# Properties predicted by machine learning (not simulated directly)

| compound | symmetry | case | functional | remark | defect formation energy ΔHD,q (q = -1, EF = EV) [eV] |
|---|---|---|---|---|---|
| cubic SiAs4Se8 | F-43m, no. 216 | Cl(Se) defect, in the growth that favours it most | ML-r²SCAN+rVV10 with HSE06 band edges | further charges may be stable | 1.9 |
| orthorhombic CsNb4Br11 | Pmma, no. 51 | O(Br) defect, in the growth that favours it most | ML-r²SCAN+rVV10 with HSE06 band edges | further charges may be stable | 1.9 |
| tetragonal CuCZn2S4 | I-42m, no. 121 | F(S) defect, in the growth that favours it most | ML-r²SCAN+rVV10 with HSE06 band edges | further charges may be stable | 3.1 |
| cubic Mg6TiO8 | Fm-3m, no. 225 | H(i) defect, in the growth that favours it most | ML-r²SCAN with HSE06 band edges | further charges may be stable | 7.5 |
| chalcopyrite magnesium germanium diphosphide | - | Li(Mg) defect, in the growth that favours it most | ML-r²SCAN with HSE06 band edges | further charges may be stable | 1.7 |
| monoclinic Rb2GaAlSn4 | P2_1, no. 4 | Ni(Al) defect, in the growth that favours it most | ML-r²SCAN with HSE06 band edges | further charges may be stable | 2.1 |
| orthorhombic MgZn2S3 | Imm2, no. 44 | S(Zn) defect, in the growth that favours it most | ML-r²SCAN with HSE06 band edges | further charges may be stable | 4.4 |
| Ba2LaSbO6 | C2/m | O vacancy, in the growth that favours it most | ML-r²SCAN with HSE06 band edges | further charges may be stable | 6.5 |
| orthorhombic PtSi2O6 | Pmna, no. 53 | F(O) defect, in the growth that favours it most | ML-r²SCAN with HSE06 band edges | further charges may be stable | 4.5 |
| hexagonal yttrium trifluoride | P6_3/m, no. 176 | S(F) defect, in the growth that favours it most | ML-r²SCAN with HSE06 band edges | further charges may be stable | 8.0 |
| monoclinic Ca3AlSb3 | Cm, no. 8 | Al(Sb) defect, in the growth that favours it most | ML-r²SCAN+rVV10 with HSE06 band edges | further charges may be stable | 2.1 |
| cubic In3AlAs4 | P-43m, no. 215 | Vac(As) defect, in the growth that favours it most | ML-r²SCAN+rVV10 with HSE06 band edges | further charges may be stable | 3.2 |
| orthorhombic Cu3AsO3 | Pnma, no. 62 | Cu(i) defect, in the growth that favours it most | ML-r²SCAN with HSE06 band edges | further charges may be stable | 3.6 |
| Bi6ZnO7(PO4)2 | C2 | Cl on O's site, in the growth that favours it most | ML-r²SCAN with HSE06 band edges | further charges may be stable | 6.0 |
| trigonal CaAs2O6 | P-31m, no. 162 | Ag(Ca) defect, in the growth that favours it most | ML-r²SCAN with HSE06 band edges | further charges may be stable | 4.1 |
| orthorhombic Nb2Ni3Se8 | Pbam, no. 55 | Vac(Ni) defect, in the growth that favours it most | ML-r²SCAN with HSE06 band edges | further charges may be stable | 1.9 |